ML-DFT (r2SCAN) gives Ca3Mg4Pd3Pt5 (P-62m) a visible light transmittance of a 10 nm film of 30.1 %.

ML-hybrid DFT (HSE06) predicts that orthorhombic perovskite TmRhO3 has an electronic polarisability of 8.4 Å³ per formula unit.

ML-r2SCAN+SOC gives SbAtCl2 (C2/m) a spin splitting of the conduction band of 0.0 meV.

ML-DFT (r2SCAN) predicts that Ir3PtCo2B3 (Amm2) has a ρλ figure of merit along the worst transport axis of 22.6 ×10⁻¹⁶ Ω m².

ML-HSE06+D3 predicts that Ca2Ga(OH)S3 (R-3m) has a predicted minimum vertical gap between the valence and conduction bands of 3.53 eV.

ML-r2SCAN+U+rVV10 predicts that CsCr(KH3)6(BrO4)2Br2 (R-3) has an elastic modulus of 21.9 GPa.

ML-r2SCAN+rVV10 gives La4RuSr (F-43m) a cohesive energy of 4.32 eV atom⁻¹.

ML-DFT (r2SCAN) predicts that LiGa (Pnma) has a mean imaginary part of the interband dielectric function from 800 to 2500 nm of 16.3.

ML-DFT (r2SCAN) predicts that Sr6DyLa(BO3)6 (R-3) (calculated at 300 K) has a κph ∥ c of 1.27 W m-1 K-1.

ML-r2SCAN+rVV10 gives hexagonal Re(0001) on rhombohedral In6WO12(0001) a shortest nearest-neighbor distance across the interface of 2.05 Å.

ML-DFT (r2SCAN) predicts that Mo16Se5N5 (R3m) has an ε″ (interband, 1 eV) of 42.9.

ML-hybrid DFT (HSE06) gives Sr2Pa2O7 (Fd-3m) a predicted minimum direct band gap with spin-orbit coupling of 4.16 eV.

ML-DFT (r2SCAN) gives SnSi3 (Pm-3m) an ε″ (interband, 0.75 eV) of 6.4.

ML-r2SCAN+rVV10 predicts that SnSbInS4 (P21) has a constant-volume specific heat capacity at 298 K of 0.336 J/(g K).

ML-DFT (r2SCAN) gives Ti4Mn2FeSb4 (Pmm2) an energy advantage of parallel spin alignment over the best alternative arrangement of 4 meV per magnetic atom.

ML-hybrid DFT (HSE06) gives Mn on Hf's site in Hf3O3N2 (Cm) (remark: further charges may be stable) an Ec − ε(−/0) of 3.36 eV.